Estimated by a model fitted to DFT

[ML-HSE06] ordered Hf0.5Zr0.5O2 (Pc, No. 7), Sr dopant on a Zr site complexed with a H interstitial, chemically ordered alloy: association energy for (Sr(Zr)-H(i))^{+2} from Sr(Zr)^{+1} + H(i)^{+1} (energy cost of separating the pair) = 0.15 eV
[ML-HSE06] 2H-MoS2 (P63/mmc), F on S's site next to Si on Mo's site: association energy for (F(S)-Si(Mo))^{-1} from F(S)^{0} + Si(Mo)^{-1} (energy cost of separating the pair) = 1.41 eV
[ML-estimated HSE06] 4H-SiC, Cl dopant on a C site complexed with a Zn dopant on a C site: association energy for (Cl(C)-Zn(C))^{+1} from Cl(C)^{+3} + Zn(C)^{-2} (energy cost of separating the pair) = 2.71 eV
[ML-predicted HSE06] β-Si3N4, C dopant on a N site complexed with a Ca dopant on a Si site: association energy for (C(N)-Ca(Si))^{-2} from C(N)^{0} + Ca(Si)^{-2} (energy cost of separating the pair) = -0.13 eV
[ML-HSE06] zinc-blende GaAs, Br dopant on an As site complexed with a Te dopant on an As site: association energy for (Br(As)-Te(As))^{+1} from Br(As)^{0} + Te(As)^{+1} (energy cost of separating the pair) = 0.14 eV
[ML-estimated HSE06] zircon-type ZrSiO4, N interstitial complexed with an O self-interstitial: association energy for (N(i)-O(i))^{-4} from N(i)^{-2} + O(i)^{-2} (energy cost of separating the pair) = -1 eV
[ML-predicted HSE06] zinc-blende ZnS (F-43m), Sc on Zn's site next to a vacancy of S: association energy for (Sc(Zn)-V(S))^{+1} from Sc(Zn)^{+1} + V(S)^{0} (energy cost of separating the pair) = 0.54 eV
[ML-predicted HSE06] m-ZrO2, Na dopant on a Zr site complexed with a Nb dopant on a Zr site: association energy for (Na(Zr)-Nb(Zr))^{-3} from Na(Zr)^{-3} + Nb(Zr)^{0} (energy cost of separating the pair) = 0.16 eV
[ML-predicted HSE06] diamond cubic Si (Fd-3m), vacancy of Si next to interstitial Cr: association energy for (V(Si)-Cr(i))^{+1} from V(Si)^{0} + Cr(i)^{+1} (energy cost of separating the pair) = 2 eV
[estimated HSE06] alpha-Al2O3, Ni dopant on an Al site complexed with a H interstitial: association energy for (Ni(Al)-H(i))^{0} from Ni(Al)^{-1} + H(i)^{+1} (energy cost of separating the pair) = 1.21 eV
[surrogate HSE06] wurtzite ZnO, Cl dopant on an O site complexed with a Li interstitial: association energy for (Cl(O)-Li(i))^{+2} from Cl(O)^{+1} + Li(i)^{+1} (energy cost of separating the pair) = -0.43 eV
[estimated HSE06] ferroelectric orthorhombic HfO2, Lu dopant on a Hf site complexed with a N dopant on an O site: association energy for (Lu(Hf)-N(O))^{-2} from Lu(Hf)^{-1} + N(O)^{-1} (energy cost of separating the pair) = -0.39 eV
[ML-predicted HSE06] zircon-type HfSiO4, In dopant on a Si site complexed with a P dopant on a Si site: association energy for (In(Si)-P(Si))^{-2} from In(Si)^{-1} + P(Si)^{-1} (energy cost of separating the pair) = 0.03 eV
[ML-estimated HSE06] wurtzite BeO, Li dopant on a Be site complexed with a Te dopant on an O site: association energy for (Li(Be)-Te(O))^{0} from Li(Be)^{-1} + Te(O)^{+1} (energy cost of separating the pair) = 1.55 eV
[surrogate HSE06] alpha-quartz SiO2 (P3221), As on O's site next to P on Si's site: association energy for (As(O)-P(Si))^{+3} from As(O)^{+2} + P(Si)^{+1} (energy cost of separating the pair) = -0.83 eV
[ML-predicted HSE06] BN (F-43m), O on N's site next to interstitial Fe: association energy for (O(N)-Fe(i))^{+1} from O(N)^{+1} + Fe(i)^{0} (energy cost of separating the pair) = 0.53 eV